Estimates, from a fitted model

# ML-estimated θ_D [kelvin]; ML-estimated heat of formation [eV/atom]; ML-estimated thermal conductivity k [W/m·K]; ML-estimated polycrystalline bulk modulus [GPa]
VPt12: 242 -0.07 29.8 270
MgGeAs2: 296 -0.34 8.4 63
hexagonal Pd9Sn2Y (P6_3/mmc, hexagonal): 283 -0.65 21.4 150
Nb2GaSbCo2: 401 -0.42 9.5 160
PdNbHf: 246 -0.44 22.7 160
AlFe3C: 495 -0.16 9.0 190
Os4BaAs12: 343 -0.39 3.88 140
TbMo2Si2C: 417 -0.53 15.1 170
ZnMnPO4: 451 -2.33 2.12 90
HfRuGe: 348 -0.84 12.5 200
Ge0.98O0.02: 336 -0.03 10.9 71
B4Cl: 877 -0.46 31.2 100
O3SrZn: 384 -1.96 2.11 110
LuSe2: 221 -1.62 11.0 80
Ca0.22Sr0.78Pd3P: 234 -0.84 16.2 110
HfNbPVZr: 344 -0.75 16.7 150
TiB1.43C0.54: 1061 -0.91 61 240
Cu2Se4SnSr: 218 -0.82 0.86 43
Na0.7K0.3Br: 199 -1.92 1.77 19
hexagonal Ag9Mn3Gd2P7 (P-6, hexagonal): 247 -0.38 0.97 90
KEuAs: 194 -1.03 1.64 28
In3GdS2: 208 -1.00 11.1 54
Tl(NiTe)2: 162 -0.22 12.4 43
Mn2.15Al4.25Mg0.75B2: 605 -0.27 9.2 130